Machine-learning estimates, not calculations

[ML-estimated HSE06] Y3Al5O12, Hf atom at an interstitial site [+2], garnet: energy barrier for diffusion (excluding formation) = 1.52 eV
[ML-predicted HSE06] cuprite Cu2O, interstitially diffusing Ti in charge state +2: migration barrier = 0.94 eV
[surrogate HSE06] monoclinic HfO2, lutetium atom occupying a hafnium site next to an extra, interstitial manganese atom (remark: shallow levels aren't counted): transition level above valence band (+1/0) = 3.01 eV
[surrogate HSE06] tetragonal SrTiO3 in I4/mcm, nearest-neighbor pair of C substituting for Ti and a Be_Sr substitution: energy released by the reaction Be_Sr(0) + C_Ti(0) → Be_Sr–C_Ti(0) = 0.31 eV
[estimated HSE06] α-Al2O3, one Sn atom in place of a host Al atom as a nearest neighbour of P occupying one O site (remark: shallow levels aren't counted): transition level above valence band (+6/+5) = 0.24 eV
[estimated HSE06] bixbyite Y2O3, nearest-neighbour configuration of Zr on the Y sublattice and As occupying one O site (remark: shallow levels aren't counted): transition level below conduction band (+3/+2) = 4 eV
[ML-predicted HSE06] 4H-SiC, Be on Si's site next to S on Si's site: pair binding energy (Be_Si(-2) + S_Si(0) → Be_Si–S_Si(-2)) = 0.54 eV
[ML-estimated HSE06] hafnon, HfSiO4, Ni on Hf's site next to Y on Hf's site (remark: shallow levels aren't counted): -3/-4 level relative to the VBM = 6.72 eV
[estimated HSE06] wurtzite GaN, substitutional Y on the Ga site and the V_N defect on neighbouring sites: complex binding energy for total charge +3 = 0.42 eV
[ML-predicted HSE06] monoclinic ZrO2, nearest-neighbour configuration of an extra O atom between lattice sites and an interstitial Ni atom (remark: shallow levels aren't counted): ε(-1/-2) − E_V = 3.6 eV
[estimated HSE06] C in Fd-3m, O on C's site next to interstitial Li: binding energy (positive if they attract) (Fermi level at the valence band's top) = -0.1 eV
[ML-predicted HSE06] Hf0.5Zr0.5O2 in hafnia's polar orthorhombic form, with Hf and Zr in alternate (001) planes, Fe_Hf-Ti_Hf complex (remark: shallow levels aren't counted): E(+2/+1) − E_VBM = 0.46 eV